Estimates, from a fitted model

# ML-estimated formation energy [eV per atom]; ML-estimated volume per atom [Å³]
Po2RhBr7: -0.54 31
NaNpTi0.7Si0.3O5: -3.11 13.0
UV2: -0.01 17.0
UBa5O8: -3.26 18.9
ThCu5: -0.15 15.3
UGe2O6: -2.56 12.4
K6U2O9: -2.70 17.7
Th6Cu23: -0.17 16.2